Machine-learning estimates, not calculations

wurtzite AlN, interstitial O next to interstitial O / ML-HSE06 / reaction energy gain for O_i(0) + O_i(+1) → O_i–O_i(+1) 0.82 eV
zinc-blende GaAs, interstitial Na next to interstitial Na / ML-predicted HSE06 / pair binding energy for a Fermi level at mid-gap -0.29 eV
Cu2O [Pn-3m], +2 state of interstitially diffusing Pd, cuprite / estimated r2SCAN / rate-limiting migration barrier 0.84 eV
3C-SiC, Sn_Si–V_Si complex in charge state +2 / ML-r2SCAN / long-range migration barrier 7.23 eV
α-quartz GeO2 [P3121], substitutional aluminum on the germanium sublattice next to tin on the germanium site / surrogate HSE06 / complex binding energy for total charge -1 -0.05 eV
tetragonal SrTiO3, Cl at a site normally held by O adjacent to interstitial Cu / ML-HSE06 (remark: shallow levels aren't counted) / transition level above valence band (+4/+3) 0.39 eV
wurtzite ZnO, Ga on O's site next to a vacancy of O / surrogate HSE06 / reaction energy gain for Ga_O(+3) + v_O(+2) → Ga_O–v_O(+5) -1.5 eV
α-quartz SiO2, interstitial lithium beside fluorine substituting for oxygen / estimated HSE06 / energy lowering upon pairing, F_O(-1) + Li_i(+1) → F_O–Li_i(0) 1.76 eV
β-Si3N4, extra, interstitial H atom beside a Sr atom occupying a Si site / estimated HSE06 (remark: shallow levels aren't counted) / location of ε(-1/-3) above the valence band edge 4.94 eV
cubic BN, Al_B-Ta_B complex / surrogate HSE06 / binding energy for all-neutral constituents 0.39 eV
beta-Ga2O3 [C2/m], complex of Y occupying one Ga site and the Mo-on-Ga substitution at nearest-neighbour separation / ML-predicted HSE06 / binding energy (positive if they attract) (Mo_Ga(+2) + Y_Ga(0) → Mo_Ga–Y_Ga(+2)) 0.03 eV
monoclinic HfO2, Zr_Hf-Fe_i pair / estimated HSE06 / association energy for Zr_Hf(0) + Fe_i(+4) → Zr_Hf–Fe_i(+4) 0.08 eV
wurtzite GaN, F on N's site next to interstitial Li / ML-predicted HSE06 (remark: shallow levels aren't counted) / thermodynamic +3/+1 level above the valence band 1.96 eV
bixbyite In2O3 [Ia-3], Si occupying one In site immediately neighbouring one Sr atom in place of a host In atom / ML-predicted HSE06 / pair binding energy for a Fermi level at the conduction band's bottom 0.79 eV
Hf0.5Zr0.5O2 in hafnia's polar orthorhombic form, with Hf and Zr in alternate (001) planes, substitutional Mg on the Zr site directly beside a vacant Zr site / ML-estimated HSE06 / binding energy of the neutral pair 1.57 eV
zinc-blende GaP, 1NN complex of interstitial N with Li occupying one Ga site / ML-predicted HSE06 / binding energy for Li_Ga(-2) + N_i(-1) → Li_Ga–N_i(-3) -0.57 eV
zinc-blende GaSb, diffusing Mo interstitials with charge +1 / surrogate r2SCAN / migration barrier 0.98 eV
monoclinic ZrO2, Mg-on-Zr substitution paired with an empty Zr lattice site at nearest-neighbour distance / ML-estimated HSE06 (remark: shallow levels aren't counted) / 0/-2 ionization level above the VBM 1.63 eV
MgO [Fm-3m], Al on Mg's site next to C on O's site / ML-estimated HSE06 (remark: shallow levels aren't counted) / transition level for +1/0 relative to the VBM 2.81 eV
θ-Al2O3, Si_Al-N_i pair / ML-estimated HSE06 / binding energy (positive if they attract) (Si_Al(+1) + N_i(-1) → Si_Al–N_i(0)) 1.08 eV
Ge [Fd-3m], F_Ge bound to a nearest-neighbour Ge vacancy with charge -1, diamond-cubic / ML-r2SCAN / kinetic barrier to long-range diffusion 1.38 eV
Si [Fd-3m], -1 state of the interstitial Mn atom, diamond-cubic / ML-predicted r2SCAN / migration energy 0.78 eV
CaF2 [Fm-3m], Si migration by the interstitial mechanism, fluorite-type, charge +2 / surrogate r2SCAN / migration energy 1.44 eV
InP [F-43m], mobile interstitial Cr with charge 0, zinc-blende / surrogate HSE06 / long-range migration barrier 0.78 eV
sinoite (Si2N2O), O_N-Li_i pair / surrogate HSE06 (remark: shallow levels aren't counted) / ε(+2/0) − E_V 2.93 eV
NiSi2 [Fm-3m], Ge_Ni with a neighbouring V_Ni, fluorite-type / surrogate r2SCAN / long-range migration barrier 3.29 eV
InGaAs2, +4 state of Ti in interstitial configuration, ordered zinc-blende / estimated r2SCAN / migration barrier 1.5 eV
A-La2O3, single Al atom replacing La paired with an interstitial La atom at nearest-neighbour distance / estimated HSE06 / binding energy (positive if they attract) (Al_La(0) + La_i(+3) → Al_La–La_i(+3)) 0.97 eV
anatase TiO2 [I41/amd], As on O's site next to Ge on Ti's site / ML-predicted HSE06 / binding energy (positive if they attract) (As_O(+3) + Ge_Ti(0) → As_O–Ge_Ti(+3)) 0.62 eV
InGaZnO4 [P2/m], interstitial As atom carrying total charge -1, ordered crystalline / ML-r2SCAN / migration energy 0.75 eV
ceria (CeO2) [Fm-3m], single C interstitial as a nearest neighbour of P at a site normally held by Ce / ML-predicted HSE06 (remark: shallow levels aren't counted) / transition level above valence band (+5/+3) 1.88 eV
HfSiO4 [I41/amd], interstitial hydrogen next to a N_i interstitial / ML-predicted HSE06 (remark: shallow levels aren't counted) / transition level above valence band (0/-1) 4.34 eV